Crystal & Symmetry & System & Method & Remark & Result \\
\hline
YTiSi$_{2}$N$_{4}$(01$\bar{1}$8) & R3m, #160 & - & ML-RPBE & - & DFT-RPBE OH adsorption energy -1.7 eV \\
B6EuO18ScSr6 & R-3, No. 148 & - & ML-HSE & - & high-frequency dielectric constant 3.0 \\
Ba$_{2}$GaSbO$_{6}$ & I4/m, #87 & single Ga ↔ Sb site swap, charge: 0 & ML-r²SCAN & - & swap energy ΔE$_{swap}$ for two nearby atoms 1.1 eV \\
C10H6N2O4S2 & P21/c & - & ML-r2SCAN+rVV10 & - & conduction-band effective mass 5 m_e \\
glassy Al$_{0.36}$La$_{0.33}$Hf$_{0.31}$O$_{1.123}$N$_{0.355}$ & - & - & ML-r²SCAN & a learned potential made the glass & static relative permittivity ε$_{r}$ 19 \\
PtSiO$_{4}$ & Cmcm, #63 & - & ML-r2SCAN+U, with HSE06's ε∞ & - & static ε$_{r}$ 7 \\
CuIn$_{3}$P$_{2}$Te$_{2}$ & P$\bar{4}$m2, #115 & point defect F$_{\mathrm{Te}}$ & ML-HSE & further charges may be stable & E(1+/0) - E$_{VBM}$ 0.8 eV \\
RhAs on GaN(10-10) & - & - & ML-r²SCAN & - & specific interface energy γ$_{i}$ 1.6 J/m2 \\
largely disordered AlAu deposited on amorphous HfO$_{2}$ & - & - & ML-r²SCAN & a learned potential made the glass; this method failed a lab check & EWF 3.6 eV \\
amorphous Ge5S70Se25 & - & - & ML-r2SCAN+rVV10 & a learned potential made the glass & modulus of elasticity 11 GPa \\
Mo$_{4}$Ru$_{8}$Ga$_{3}$Ge & R$\bar{3}$m, #166 & - & ML-r²SCAN & - & heat of formation -0.2 eV/atom \\
CrSnF$_{7}$ & P$\bar{1}$, #2 & - & ML-r2SCAN+U & - & conduction-band effective mass 1.8 m_e \\